Neural-network predictions for materials that may not exist:

We ran ML-r2SCAN meta-GGA on Sc6CuSbIr in P-62m and found that its intraband plasma frequency is 1.99 eV.
When AcCdGa4SbAs4S4 in C2/c is calculated with ML-r2SCAN meta-GGA, the r2SCAN electronic dielectric constant is 9.4.
When Au2YCa2 in P4/mbm is calculated with ML-r2SCAN meta-GGA, the estimated VBM–CBM gap is 0.00 eV.
When the Al0.0625In0.9375As/Ga0.6875In0.3125Sb interface grown on GaSb(001) is calculated with ML-HSE06+SOC (remark: this method failed a lab check), the VBM of In0.9375Al0.0625As relative to In0.3125Ga0.6875Sb is -0.71 eV.
We ran ML-HSE06+SOC on RuScLiTe in F-43m and found that its effective mass of electrons is 0.51 m_e.
We ran ML-r2SCAN with HSE06 band edges on a Vac_{O} center in lanthanum orthotantalate (LaTaO4) in C2/c (remark: further charges may be stable) and found that its transition level ε(+/0) measured from the VBM is 3.89 eV.
When MnAgO2 in C2/m is calculated with ML-r2SCAN+U and HSE06, the static dielectric constant κ is 10.0.
We ran ML-r2SCAN+U on a learned potential's paths on K diffusion via vacancies in dipotassium ditungstate (K2W2O7) in C2/m (ion charge: 2, path: the easiest) and found that its migration energy barrier is 0.69 eV.